# Neural-network predictions (not calculations)

* Bi3AsTe6 [Pm, no. 6]: ML-r²SCAN κL (avg., isotopically pure, 300 K, r2SCAN-BTE) 0.8 W/m·K
* Nb2Si5Pt5Rh9 [P2_1/m, no. 11]: ML-r²SCAN bare plasma frequency ωpl 2.5 eV
* InxAl1−xP (x = 0.625)–In0.5Ga0.5P0.5Sb0.5 heterointerface, strained to InSb (001): ML-HSE06 + SOC (remark: this method failed a lab check) barrier height for electrons going from the first layer to the second layer -0.1 eV
* BeAgCsCl4 [P2_1/m, no. 11]: ML-r2SCAN+rVV10 mh 2.8 m₀
* MoPdPb2O6 [Fddd, no. 70]: ML-r²SCAN G-modulus 19 GPa
* NiAl(110) on GeO2(100) (rutile structure): ML-r2SCAN+rVV10 with HSE06 band edges n-SBH 0.0 eV
* CaZr3C2N2 [R-3m], (01-18) surface: ML-r²SCAN work function φ 3.2 eV
* interface between V3Pd and AlSb(001): ML-r²SCAN interfacial energy σ 0.7 J m⁻²
* FrBrF [I4/mmm, no. 139], (001) face, from the bulk band edges: ML-HSE06 ionization energy 6.0 eV
* Co2NdAs2 [I4/mmm, no. 139], (105) face: ML-r²SCAN surface energy γ 1.0 J m⁻²
* BeInO4B [Pccn, no. 56], (010) face, from the bulk band edges: ML-HSE06 ionization energy 8.3 eV
* Na3InN2 [Ia-3]: ML-r2SCAN and HSE06 static dielectric constant κ 11
* Nb3ZrMg2 [Fm-3m, no. 225]: ML-r²SCAN E_form 0.1 eV per atom
* crystalline Zr3AlC4–amorphous HfO2 interface, with 2 interfacial O atoms per nm²: ML-r²SCAN (remark: a learned potential made the glass) rigid work of separation 3.6 J m⁻²
* Zn(0001) on HfSiO4(101) (zircon structure): ML-r2SCAN+rVV10 with HSE06 band edges n-SBH 3.3 eV
* Cd3Er2Ge3 [Pmmm, no. 47], (112) face: ML-r2SCAN+rVV10 work function φ 4.1 eV
* In0.125Al0.6875Ga0.1875N–InxAl1−xN (x = 0.125) heterointerface, strained to GaN (0001): ML-HSE06 + SOC (remark: this method failed a lab check) barrier height for electrons going from the first layer to the second layer 0.2 eV
* La2Si4CN6 [Pnma, no. 62], Al at the C position: ML-HSE06 (remark: further charges may be stable) (0/−) CTL above the VBM 2.1 eV
* Al0.5Ga0.5As0.25Sb0.75–Zn0.4375Cd0.5625S0.5625Se0.0625Te0.375 heterointerface, strained to GaSb (001): ML-HSE06 + SOC (remark: this method failed a lab check) barrier height for electrons going from the first layer to the second layer -0.6 eV
* amorphous In34Sn32W22Sr12 oxide: ML-r2SCAN+rVV10 (remark: a learned potential made the glass) volumetric mass density 6.5 g/cm^3
* Zn5Au6Ag [Cmmm, no. 65]: ML-r²SCAN electrical resistivity at 300 K 8 micro-ohm cm
* Al14ZnP16 [I-42m, no. 121], (101) face, from the bulk band edges: ML-HSE06 ionization energy 5.9 eV
* In2AsP with an amorphous Al0.7Ca0.3O1.35 overlayer: ML-r2SCAN with hybrid band edges (remark: a learned potential made the glass; this method failed a lab check) CBO (barrier for electrons) 3.2 eV
* PdMo2Co [P4_2/mmc, no. 131], (212) face: ML-r²SCAN work function φ 4.4 eV
* SnNi3Zr3Ca2Ge3 [I-4, no. 82], temperature: 300: ML-r2SCAN+rVV10 κL (avg., isotopically pure, 300 K, r2SCAN-BTE) 5 W/m·K
* β-AlxIn1−xGaO3 (x = 0.5)–β-Ga2O3 heterointerface, strained to β-Ga2O3 (−201): an ML model of a dielectric-dependent hybrid + SOC (remark: this method failed a lab check) barrier height for electrons going from the first layer to the second layer -0.1 eV
* calcium titanate [Pm-3m, no. 221], (211) face: ML-r²SCAN ionization energy 6.6 eV
* Bi3TeCl7 [P3m1, no. 156]: ML-HSEsol E_form -0.9 eV per atom
* KTaO3–CaZrO3 heterointerface, strained to LaAl0.5Lu0.5O3 (001): an ML model of a dielectric-dependent hybrid + SOC (remark: this method failed a lab check) barrier height for electrons going from the first layer to the second layer 2.2 eV
* CaAcOSe [P4/nmm, no. 129], pair of Ca_Ac and Ac_Ca antisite defects, charge: 0: ML-r²SCAN ΔE for site exchange of a nearby atom pair 0.1 eV
* Mg3Zr6Zn2As6Pd4 [Cmmm, no. 65]: ML-r²SCAN estimated energy band gap 0.0 eV
* BeGeAs2 [I-42d, no. 122], (110) face: an ML model of the study of adsorption in HSE06+D4 (starting from r2SCAN's structures) adsorption energy ΔE_O calculated with HSE06+D4 0.0 eV